ML-DFT (PBEsol) gives YZrSi2 (space group Pmc21) an electrical resistivity at 300 K of 26.2 μΩ cm. ML-PBEsol + spin-orbit coupling gives Gd2Au (space group Pnma) an electrical resistivity at 300 K of 114 μΩ cm. ML-r2SCAN meta-GGA gives Al2GeSb5SnZn3 (space group Amm2, no. 38) an electrical resistivity at 300 K of 50 μΩ cm. ML-r2SCAN meta-GGA gives Cs2Pd2Sr (space group Immm) an electrical resistivity at 300 K of 39.1 μΩ cm. ML-r2SCAN meta-GGA gives ScCa (space group Fm-3m) an electrical resistivity at 300 K of 51 μΩ cm. ML-PBEsol + spin-orbit coupling predicts that Ta3V (space group Immm) has an electrical resistivity at 300 K of 41.3 μΩ cm. ML-r2SCAN meta-GGA gives Th3Ag3Ge8 (thorium silver germanide) (space group Immm, no. 71) an electrical resistivity at 300 K of 70 μΩ cm. ML-r2SCAN meta-GGA predicts that Ge3NSc8 (space group R-3m, no. 166) has an electrical resistivity at 300 K of 86 μΩ cm. ML-r2SCAN meta-GGA gives OPrRu2Si2 (space group P-1, no. 2) an electrical resistivity at 300 K of 38.5 μΩ cm. ML-r2SCAN meta-GGA gives Al3Si2 (aluminum silicide) (space group R-3m, no. 166) an electrical resistivity at 300 K of 6.1 μΩ cm. ML-DFT (PBEsol) predicts that ScTiN2 (space group R-3m) has an electrical resistivity at 300 K of 13.2 μΩ cm. ML-r2SCAN meta-GGA gives LiCaNi2Si2 (lithium calcium nickel silicide) (space group P-3m1, no. 164) an electrical resistivity at 300 K of 12.4 μΩ cm. ML-r2SCAN meta-GGA gives CFe3Si (space group P2/m, no. 10) an electrical resistivity at 300 K of 70 μΩ cm. ML-DFT (PBEsol) predicts that Cu6Ge10Sn4Th3Zr2 (space group Cm, no. 8) has an electrical resistivity at 300 K of 45.4 μΩ cm. ML-r2SCAN meta-GGA gives C2N3Ni2Sm3 (space group I4/mmm, no. 139) an electrical resistivity at 300 K of 36.7 μΩ cm. ML-r2SCAN meta-GGA predicts that SrCu4Al8 (space group I4/mmm) has an electrical resistivity at 300 K of 11.5 μΩ cm. ML-PBEsol + spin-orbit coupling predicts that TiNbB2 (titanium niobium boride) (space group Amm2, no. 38) has an electrical resistivity at 300 K of 12.7 μΩ cm. ML-r2SCAN meta-GGA predicts that calcium tetraboride (CaB4) (space group P4/mbm, no. 127) has an electrical resistivity at 300 K of 25.9 μΩ cm. ML-r2SCAN meta-GGA gives the Dy-Lu-Ti-Tc compound Dy3Lu2Ti5Tc10 (space group I4/mmm, no. 139) an electrical resistivity at 300 K of 29.9 μΩ cm. ML-PBEsol + spin-orbit coupling gives Sr5ZnSb3 (space group P63/mcm) an electrical resistivity at 300 K of 148 μΩ cm. ML-r2SCAN meta-GGA predicts that Y5Sc5Ge6 (space group P4/n) has an electrical resistivity at 300 K of 132 μΩ cm. ML-r2SCAN meta-GGA gives the Ta-W-Tl compound Ta13W6Tl (space group P4/nmm, no. 129) an electrical resistivity at 300 K of 30.7 μΩ cm. ML-r2SCAN meta-GGA gives Li2Tb3ZnPd3 (space group Cmcm) an electrical resistivity at 300 K of 51 μΩ cm.